Q: What does ML-r2SCAN give for LiSr₃NbO₆ (R3̄c)?
A: The ion-clamped dielectric constant (r²SCAN) is 3.81.

Q: What does ML-r2SCAN give for TlCa₂(OH)₇ (C2/c)?
A: The optical permittivity ε_opt is 3.07.

Q: What does ML-r2SCAN give for TiSi₂N₄ (R3m)?
A: The ion-clamped dielectric constant (r²SCAN) is 6.38.

Q: What does ML-r2SCAN and HSE06 give for MgCdCuO3 (Pmmn)?
A: The optical permittivity ε_opt is 4.52.

Q: What does ML-r2SCAN give for Zn(ClO₃)₂ (P2₁)?
A: The optical permittivity ε_opt is 2.75.

Task: estimate the ML-r2SCAN and PBEsol+U result for copper sesquioxide (R3̄c).
Answer: optical permittivity ε_opt 28.8

Task: estimate the ML-HSE06 result for DyLaO3 (Pnma).
Answer: optical permittivity ε_opt 4.06

Task: estimate the ML-HSE06, on the structure from r2SCAN result for Rb4Re2O9 (C2/c).
Answer: optical permittivity ε_opt 2.69

Q: What does ML-HSE06 give for YOF (R-3m)?
A: The optical permittivity ε_opt is 3.09.

Task: estimate the ML-PBEsol+U result for Ra₂AcSbO₆ (R3̄).
Answer: optical permittivity ε_opt 4.24

Task: estimate the ML-r2SCAN result for Na₆Li₄Ba₅Mg₅H₃₀ (R3m).
Answer: ion-clamped dielectric constant (r²SCAN) 3.70

Q: What does ML-r2SCAN and HSE06 give for Ba₂SrPt₃C₁₈N₁₈ (P1̄)?
A: The optical permittivity ε_opt is 2.62.

Q: What does ML-HSEsol give for magnesium carbodiimide (I4̄2d)?
A: The optical permittivity ε_opt is 2.80.

Q: What does ML-HSE06 give for zinc(II) fluoride (Pnma)?
A: The optical permittivity ε_opt is 2.30.

Q: What does ML-PBE0 give for Ra₈Zr₃TiGe₄O₂₄ (Pm3̄m)?
A: The optical permittivity ε_opt is 4.48.

Q: What does ML-HSE06 give for Ba₃CrRu₂O₉ (P1)?
A: The optical permittivity ε_opt is 6.24.

Task: estimate the ML-HSE06 result for C₆H₁₂MnN₈O₂ (C2/c).
Answer: optical permittivity ε_opt 2.62

Task: estimate the ML-HSE06 result for Sr₂Y₂O₅ (Cmcm).
Answer: optical permittivity ε_opt 3.48

Q: What does ML-r2SCAN give for Y₂TeO₆ (P4₂/mnm)?
A: The ion-clamped dielectric constant (r²SCAN) is 3.72.

Task: estimate the ML-r2SCAN+U and HSE06 result for Mn4Ag6GeH18F6 (Imm2).
Answer: optical permittivity ε_opt 4.06

Q: What does ML-HSE06 give for SnPbSe₄ (P1̄)?
A: The optical permittivity ε_opt is 9.5.

Q: What does ML-HSE06 give for LuY₁₅Mo₁₆O₄₈ (Cm)?
A: The optical permittivity ε_opt is 5.05.

Q: What does ML-HSEsol give for Ga₄GeTe₄ (I4̄)?
A: The optical permittivity ε_opt is 10.5.

Q: What does ML-r2SCAN give for lanthanum stannate (Fd3̄m)?
A: The ion-clamped dielectric constant (r²SCAN) is 4.21.

Task: estimate the ML-r2SCAN result for AgPtCrO₄ (P2/m).
Answer: ion-clamped dielectric constant (r²SCAN) 6.82

Q: What does ML-r2SCAN+U and HSE06 give for NaFeAs₂O₇ (P2₁/c)?
A: The optical permittivity ε_opt is 3.19.

Task: estimate the ML-r2SCAN result for Li₂Al₆Si₃Sn₂Sb₄As₂ (P3m1).
Answer: ion-clamped dielectric constant (r²SCAN) 10.9

Q: What does ML-r2SCAN+rVV10 and PBEsol give for Fr₂La₄SeBr₁₄ (P2₁/m)?
A: The optical permittivity ε_opt is 3.97.

Task: estimate the ML-HSE06 result for CaPtF6 (Fm-3m).
Answer: optical permittivity ε_opt 2.10

Q: What does ML-r2SCAN give for Fr₂GePb₃F₁₂ (Pnma)?
A: The optical permittivity ε_opt is 2.69.

Q: What does ML-r2SCAN give for ScLaTe₃ (R3m)?
A: The ion-clamped dielectric constant (r²SCAN) is 9.7.

Task: estimate the ML-r2SCAN and r2SCAN+rVV10 result for Na2AuAs (Pa-3).
Answer: optical permittivity ε_opt 12.4